Estimated by a model fitted to DFT

According to estimated r2SCAN+rVV10, Fm-3m LaMg3(111) on Fm-3m Ir(100) has a work of separation (WoS) of 4.4 J m⁻².
According to estimated r2SCAN+rVV10, cubic TbHg (100) with a cubic YH2 (111) overlayer has a work of separation (WoS) of 1.8 J m⁻².
At the estimated r2SCAN+rVV10 level, orthorhombic Cu3Sn (100) with a hexagonal Cr2AlC (0001) overlayer shows a work of separation (WoS) of 4.2 J m⁻².
According to estimated r2SCAN+rVV10, Ruddlesden-Popper Ca3Ti2O7 (100) with a B2 TbMg (100) overlayer (remark: this method failed a lab check: work of separation) has a work of separation (WoS) of 2.15 J m⁻².
According to estimated r2SCAN+rVV10, Cmcm TaB(010) on Pnma Ru2Si(010) has a work of separation (WoS) of 5.55 J m⁻².
At the estimated r2SCAN+rVV10 level, antiperovskite Ti3InN (111) with a rhombohedral PdCoO2 (0001) overlayer shows a work of separation (WoS) of 5.49 J m⁻².
According to estimated r2SCAN+rVV10, F-43m NiMnSb(100) on Pm-3m CsBr(110) (remark: this method failed a lab check: work of separation) has a work of separation (WoS) of 0.63 J m⁻².
At the estimated r2SCAN+rVV10 level, monoclinic CuAl (11-2) with a tetragonal Mn2Au (103) overlayer shows a work of separation (WoS) of 2.54 J m⁻².
According to estimated r2SCAN+rVV10, cubic Li2S (110) with a hexagonal Ta3AlC2 (0001) overlayer (remark: this method failed a lab check: work of separation) has a work of separation (WoS) of 1.46 J m⁻².
According to estimated r2SCAN+rVV10, Pm-3n Nb3Ge(100) on Fm-3m ScB12(100) has a work of separation (WoS) of 5.24 J m⁻².
At the estimated r2SCAN+rVV10 level, hexagonal Hf5Al3N (10-10) with a tetragonal Mo5Si3 (110) overlayer shows a work of separation (WoS) of 3.74 J m⁻².
According to estimated r2SCAN+rVV10, Pm-3n V3Sn(111) on R-3m Th3N4(0001) (remark: this method failed a lab check: work of separation) has a work of separation (WoS) of 3.19 J m⁻².